Surrogate-model predictions:

Task: estimate the ML-r2SCAN+U result for a (0 1 0)-oriented surface of Cl5 Fe1 Tl1 [#2] (from the bulk band edges).
Answer: IP 7.68 eV

Task: estimate the ML-r2SCAN+U result for Cr2 F8 Ni1 Zn1 [#12].
Answer: effective mass (holes) 15.6 m₀

Q: What does ML-r2SCAN+rVV10 give for C10H10F2N6O6 [P63/mmc]?
A: The formation energy per atom is -0.47 eV per atom.

Task: estimate the ML-PBEsol with spin–orbit coupling result for Ti3TaS4 [Pm-3m].
Answer: electron-phonon resistivity at 300 K 37.1 μΩ-cm

Q: What does ML-r2SCAN meta-GGA give for Bi3 Mg2 Nb3 O15 Zn1 [#14]?
A: The effective mass (holes) is 4.5 m₀.

Q: What does ML-r2SCAN meta-GGA give for Au1 Cu6 Pd1 Sn2 [#198]?
A: The plasma energy is 4.17 eV.

Q: What does ML-r2SCAN with hybrid band edges give for amorphous Sc0.5Ta0.5O1.71N0.19 on Si (remark: a learned potential made the glass; this method failed a lab check)?
A: The electron injection barrier is 0.80 eV.

Q: What does ML-r2SCAN with HSE06 band edges give for a Li dopant on a Sr site (Li_Sr) in Bi2 O5 Sr2 [#11] (remark: further charges may be stable)?
A: The ε(0/-) − Ev is 1.07 eV.

Q: What does ML-DFT-LDA give for Cu2 In1 Sr2 [#65]?
A: The bulk modulus is 45.6 GPa.

Q: What does ML-r2SCAN+rVV10 give for monolayer MoSSe (Se side down) in contact with Al(100)?
A: The Wad (unrelaxed) is 0.41 J m-2.

Q: What does ML-r2SCAN meta-GGA give for a neutral vacancy on the O sublattice (V_O) in Ca1 Mg4 O12 Pd3 [#204] (O-rich conditions)?
A: The defect formation energy is 1.02 eV.

Q: What does ML-GGA-PBEsol give for Ag2 Al13 [#164]?
A: The rigidity modulus is 39.8 GPa.